Estimates, from a fitted model

ML-estimated band gap E_g [electron volts]
BaGeP2 (I-42d) is 1.50
Rb2Ga2GeS6 is 3.22
La1.74Ti0.26O2.28N0.66 is 2.53
Ga0.68In0.32As0.14Sb0.86 is 0.48
K2NiO0.02Se1.98 is 1.37
Ga1.53Sb0.47Se0.3 is 0.62
InS2.96Se0.04H3 is 3.15
SnEr4S7 is 2.04
Al0.9Ga0.1N is 5.67
Be0.98Mg0.02P2O6 is 8.54
NFe2P3 is 0.43
ZnTe2Hg3F4 is 2.33
ZrS0.73Te1.27 is 0.62
Ta2Zn4Se9 is 1.87
SrGa0.5In1.5Se2S2 is 2.72
TeH6Pd2I2 is 2.31
CuAs2Se4O8F12 is 3.40
In2S2.85O0.15 is 2.11
GeBi3I11 is 1.48
FeTa2NO5 is 1.62
RbNb0.18V0.82O3 is 2.98
Cs2AgBiI0.43Br5.57 is 2.20
GaCu0.97S0.03O2 is 2.48
NiScO2 is 2.02